Estimated by a model fitted to DFT

wurtzite ZnO (P63mc), Y on Zn's site next to interstitial Ni
functional: estimated DFT-HSE06
E$_{b}$ (Y$_{\mathrm{Zn}}$[+] + Ni$_{\mathrm{i}}$[0] → (Y$_{\mathrm{Zn}}$-Ni$_{\mathrm{i}}$)[+], positive if bound): 0.11 eV

monoclinic hafnium oxide (P2$_{1}$/c, No. 14), Li–O complex (Li$_{\mathrm{i}}$–O$_{\mathrm{i}}$)
functional: estimated DFT-HSE06
E$_{b}$ (Li$_{\mathrm{i}}$[+] + O$_{\mathrm{i}}$[0] → (Li$_{\mathrm{i}}$-O$_{\mathrm{i}}$)[+], positive if bound): 0.25 eV

rocksalt zirconium nitride (Fm$\bar{3}$m, No. 225), migration of the As$_{\mathrm{N}}$–V$_{\mathrm{N}}$ pair
functional: ML-DFT-r2SCAN
migration barrier: 4.44 eV

zincblende gallium arsenide (F$\bar{4}$3m, No. 216), Zr–Fe complex (Zr$_{\mathrm{Ga}}$–Fe$_{\mathrm{i}}$)
functional: estimated DFT-HSE06
remark: shallow levels aren't counted
(2+/+) double donor level above the valence band: 0.4 eV

hexagonal lanthanum oxide (P$\bar{3}$m1, No. 164), migration of the Na$_{\mathrm{La}}$–V$_{\mathrm{La}}$ pair, q=-5
functional: surrogate DFT-r2SCAN
migration barrier: 1.67 eV

rutile TiO2 (P42/mnm), Zn on Ti's site next to interstitial Li
functional: ML-DFT-HSE06
remark: shallow levels aren't counted
(+/-) transition level above the valence band: 0.59 eV

molybdenite (molybdenum disulfide) (P6$_{3}$/mmc, No. 194), Cl on the S site next to an interstitial vanadium atom
functional: surrogate DFT-HSE06
E$_{b}$ (Cl$_{\mathrm{S}}$[0] + vanadium$_{\mathrm{i}}$[+] → (Cl$_{\mathrm{S}}$-vanadium$_{\mathrm{i}}$)[+], positive if bound): 0.34 eV

zincblende zinc sulfide (F$\bar{4}$3m, No. 216), Cl–Fe complex (Cl$_{\mathrm{i}}$–Fe$_{\mathrm{i}}$)
functional: ML-predicted DFT-HSE06
remark: shallow levels aren't counted
(3+/2+) triple donor level above the valence band: 0.12 eV

BN (F-43m), Y on B's site next to interstitial H
functional: estimated DFT-HSE06
E$_{b}$ (Fermi level at the conduction band minimum, positive if bound): 0.87 eV

diamond (carbon), substitutional B next to an interstitial vanadium atom
functional: estimated DFT-HSE06
remark: shallow levels aren't counted
(+/0) donor level above the valence band: 3.24 eV

rutile SnO2 (P42/mnm), In on Sn's site next to In on Sn's site
functional: ML-estimated DFT-HSE06
E$_{b}$ (In$_{\mathrm{Sn}}$[0] + In$_{\mathrm{Sn}}$[+] → (In$_{\mathrm{Sn}}$-In$_{\mathrm{Sn}}$)[+], positive if bound): 0.6 eV

zircon (ZrSiO$_{4}$), B–Ti complex (B$_{\mathrm{Si}}$–Ti$_{\mathrm{Si}}$)
functional: ML-predicted DFT-HSE06
E$_{b}$ (neutral pair from neutral constituents, positive if bound): 0.25 eV

m-zirconia, Ba–Cr complex (Ba$_{\mathrm{Zr}}$–Cr$_{\mathrm{i}}$)
functional: ML-DFT-HSE06
remark: shallow levels aren't counted
(3+/+) transition level above the valence band: 0.87 eV

orthorhombic disilicon dinitride oxide (Cmc2$_{1}$, No. 36), Te interstitial migration, q=0
functional: estimated DFT-r2SCAN
migration barrier: 0.82 eV

zincblende indium phosphide, C–Ti complex (C$_{\mathrm{P}}$–Ti$_{\mathrm{In}}$)
functional: ML-DFT-HSE06
E$_{b}$ (C$_{\mathrm{P}}$[-] + Ti$_{\mathrm{In}}$[+] → (C$_{\mathrm{P}}$-Ti$_{\mathrm{In}}$)[0], positive if bound): 0.41 eV

4H-silicon carbide (P6$_{3}$mc, No. 186), Ti interstitial migration, q=+4
functional: ML-DFT-HSE06
migration barrier: 2.64 eV

GaN (P63mc), Ti migration by the interstitial mechanism, wurtzite, charge +4
functional: estimated DFT-HSE06
migration barrier: 1.83 eV

wurtzite beryllium oxide (P6$_{3}$mc, No. 186), C–Zn complex (C$_{\mathrm{O}}$–Zn$_{\mathrm{Be}}$)
functional: surrogate DFT-HSE06
E$_{b}$ (C$_{\mathrm{O}}$[3+] + Zn$_{\mathrm{Be}}$[0] → (C$_{\mathrm{O}}$-Zn$_{\mathrm{Be}}$)[3+], positive if bound): 1.14 eV

garnet YAG (Ia$\bar{3}$d, No. 230), Mo interstitial migration, q=+1
functional: ML-predicted DFT-HSE06
migration barrier: 1.07 eV

rocksalt magnesium oxide, N–Mn complex (N$_{\mathrm{O}}$–Mn$_{\mathrm{i}}$)
functional: surrogate DFT-HSE06
E$_{b}$ (N$_{\mathrm{O}}$[-] + Mn$_{\mathrm{i}}$[+] → (N$_{\mathrm{O}}$-Mn$_{\mathrm{i}}$)[0], positive if bound): 1.3 eV

α-alumina (R$\bar{3}$c, No. 167), K–Cu complex (K$_{\mathrm{Al}}$–Cu$_{\mathrm{i}}$)
functional: ML-predicted DFT-HSE06
E$_{b}$ (K$_{\mathrm{Al}}$[2-] + Cu$_{\mathrm{i}}$[+] → (K$_{\mathrm{Al}}$-Cu$_{\mathrm{i}}$)[-], positive if bound): 1.27 eV

zincblende zinc selenide (F$\bar{4}$3m, No. 216), Mn interstitial migration, q=+3
functional: ML-DFT-r2SCAN
migration barrier: 0.88 eV

alpha-calcium fluoride, As–Na complex (As$_{\mathrm{F}}$–Na$_{\mathrm{Ca}}$)
functional: estimated DFT-HSE06
remark: shallow levels aren't counted
acceptor ionization energy (0/-): 4.38 eV

ceria (CeO$_{2}$) (Fm$\bar{3}$m, No. 225), vacancy–Li complex (V$_{\mathrm{Ce}}$–Li$_{\mathrm{i}}$)
functional: surrogate DFT-HSE06
E$_{b}$ (Fermi level in the middle of the gap, positive if bound): 2.17 eV

IGZO (P2/m, No. 10), Ca–Mg complex (Ca$_{\mathrm{Ga}}$–Mg$_{\mathrm{Zn}}$), alloy with ordered site occupancy
functional: ML-DFT-HSE06
E$_{b}$ (neutral pair from neutral constituents, positive if bound): 0 eV

alpha-quartz silica, Zn–Zr complex (Zn$_{\mathrm{Si}}$–Zr$_{\mathrm{Si}}$)
functional: estimated DFT-HSE06
remark: shallow levels aren't counted
(-/2-) double acceptor level above the valence band: 3.1 eV

rutile germanium dioxide, Be–P complex (Be$_{\mathrm{Ge}}$–P$_{\mathrm{O}}$)
functional: estimated DFT-HSE06
E$_{b}$ (neutral pair from neutral constituents, positive if bound): 3.07 eV

β-gallium oxide (C2/m, No. 12), Mn–S complex (Mn$_{\mathrm{Ga}}$–S$_{\mathrm{O}}$)
functional: surrogate DFT-HSE06
remark: shallow levels aren't counted
(+/0) donor level above the valence band: 1.71 eV

beta-silicon nitride, Cd–Mg complex (Cd$_{\mathrm{Si}}$–Mg$_{\mathrm{Si}}$)
functional: estimated DFT-HSE06
remark: shallow levels aren't counted
(-/2-) double acceptor level above the valence band: 1.45 eV

HfSiO4 (I41/amd), Ta migration by the interstitial mechanism, zircon-type, charge +1
functional: estimated DFT-HSE06
migration barrier: 0.73 eV

C-type scandium oxide, Mo–N complex (Mo$_{\mathrm{Sc}}$–N$_{\mathrm{O}}$)
functional: surrogate DFT-HSE06
E$_{b}$ (Mo$_{\mathrm{Sc}}$[2+] + N$_{\mathrm{O}}$[0] → (Mo$_{\mathrm{Sc}}$-N$_{\mathrm{O}}$)[2+], positive if bound): 1.6 eV

zinc-blende SiGe (F-43m), C on Si's site next to interstitial Mn, an ordered alloy
functional: estimated DFT-HSE06
E$_{b}$ (C$_{\mathrm{Si}}$[0] + Mn$_{\mathrm{i}}$[0] → (C$_{\mathrm{Si}}$-Mn$_{\mathrm{i}}$)[0], positive if bound): 0.37 eV